Machine-learning estimates, not calculations

Q: What does ML-HSE06 give for F on N's site next to a vacancy of N in alpha-GaN (remark: shallow levels aren't counted)?
A: The thermodynamic charge transition level (+1/0) from the valence band is 2.98 eV.

Q: What does surrogate HSE06 give for the -1 state of N in interstitial configuration in Al2O3 (space group R-3c) (corundum)?
A: The migration barrier is 1.92 eV.

Task: estimate the estimated HSE06 result for O on Si's site next to Ru on Si's site in 4H-SiC.
Answer: binding energy of the neutral pair 0.84 eV

Q: What does surrogate HSE06 give for a single Si atom replacing Zr with one Al atom in place of a host Zr atom as its nearest neighbour in Hf0.5Zr0.5O2 in hafnia's polar orthorhombic form, with Hf and Zr in alternate (001) planes?
A: The binding energy (positive if they attract) (Al_Zr(-1) + Si_Zr(-2) → Al_Zr–Si_Zr(-3)) is 0.26 eV.